1. BCo6Ge2 [#38], Ge/Co site exchange, charge: 0: ML-r2SCAN defect formation energy E_form of a closely spaced antisite pair 1.73 eV
2. LaLuO3/BiGa0.5Lu0.5O3 heterojunction on PbZrO3(001): an ML model of a dielectric-dependent hybrid + spin-orbit coupling (remark: this method failed a lab check) conduction band discontinuity ΔEc (positive if higher in BiGa0.5Lu0.5O3) -2.75 eV
3. glassy GaN (atomic ratio Ga:N = 86:14, density 2.382 g/cm³): ML-r2SCAN+rVV10 (remark: a learned potential made the glass) elastic modulus 99 GPa
4. Ca2Nb4In [Cmmm]: ML-r2SCAN+rVV10 bulk modulus 65 GPa